## rhombohedral CuIn$_{4}$NbTiZn (space group R3m)
ML-r2SCAN results
formation enthalpy: -0.08 eV/atom

## Li3AuNp2S6 (space group C2/m)
ML-r2SCAN results
formation enthalpy: -1.50 eV/atom

## monoclinic F$_{6}$K$_{4}$Na$_{4}$O (space group P2/c)
ML-r2SCAN results
formation enthalpy: -2.62 eV/atom

## orthorhombic F$_{7}$Fe$_{4}$Na$_{2}$O$_{3}$V (space group Ama2)
ML-r2SCAN+U results
formation enthalpy: -2.45 eV/atom

## orthorhombic Al$_{2}$GeO$_{6}$Ti (space group Pnma)
ML-r2SCAN results
formation enthalpy: -2.84 eV/atom

## rhombohedral Hf$_{4}$S$_{5}$Se$_{3}$ (space group R3m)
ML-r2SCAN+rVV10 results
formation enthalpy: -1.67 eV/atom

## tetragonal CoSiTm (space group P4/nmm)
ML-r2SCAN results
formation enthalpy: -0.75 eV/atom

## rhombohedral As$_{6}$CuTeY$_{6}$ (space group R$\bar{3}$m)
ML-HSE06+D3 results
formation enthalpy: -1.50 eV/atom

## hexagonal Mn$_{2}$Nd$_{2}$O$_{7}$ (space group P6$_{3}$/m)
ML-r2SCAN+U results
formation enthalpy: -2.81 eV/atom

## Y2CeSiON4 (space group Fmm2)
ML-r2SCAN results
formation enthalpy: -2.05 eV/atom

## Mg2Ta2GaFe12Ge (space group Fm-3m)
ML-r2SCAN+rVV10 results
formation enthalpy: -0.01 eV/atom

## rhombohedral Nb$_{3}$S$_{6}$Y (space group R$\bar{3}$c)
ML-HSE06 results
formation enthalpy: -1.58 eV/atom